Estimates for ideal, clean interfaces

P63/mmc Dy(10-10) on P4/nmm HfSiS(001)
functional: estimated r2SCAN+rVV10
work of separation: 1.78 J/m²

Ru (0001) on SrPd5 (0001)
functional: estimated r2SCAN+rVV10
work of separation: 4.27 J/m²

TiPtSn (100) on RbCaF3 (100)
functional: estimated r2SCAN+rVV10
work of separation: 0.76 J/m²

Ba(110) on SrO(001) (rock salt structure)
functional: estimated r2SCAN+rVV10
remark: this method failed a lab check: a work of adhesion's change between two substrates
work of separation: 0.45 J/m²